# Predictions of a model fitted to DFT

[ML-r2SCAN+rVV10] amorphous Al51Sc29Zr20 oxynitride with 23% N (remark: a learned potential made the glass): ΔE_f = -2.99 eV/atom
[ML-r2SCAN+rVV10] ML MoSi2N4/Tl (10-10) interface: W_ad (unrelaxed) = 0.30 J/m^2
[ML-DFT-r2SCAN] MgCdSe2 (space group I-42d) (remark: without LO-TO splitting): highest Γ-point phonon frequency = 288 cm^-1
[ML-HSE06+SOC] Cd0.875Mg0.125Te/MgSe0.125Te0.875 heterostructure, coherently strained to (001)-oriented Cd0.8125Mg0.1875Te (remark: this method failed a lab check): valence band step from MgSe0.125Te0.875 to Cd0.875Mg0.125Te = 0.59 eV
[ML-DFT-r2SCAN] stack with a mixed oxide of terbium (50%) and phosphorus (50%) between amorphous SiO2 and amorphous HfO2 (remark: a learned potential made the glass; this method failed a lab check; the HfO2 is largely crystalline): threshold voltage shift = -0.333 V
[ML-DFT-r2SCAN] Sc12Rh5Sn (space group Immm): bulk elastic modulus = 89 GPa
[ML-DFT-r2SCAN] Th5Ag10N4F3 (space group C2/m), (001) surface: WF = 3.75 eV
[ML-DFT-r2SCAN] film of largely disordered La3Ru on a-HfSiO4 (remark: a learned potential made the glass; this method failed a lab check): metal gate effective work function = 3.63 eV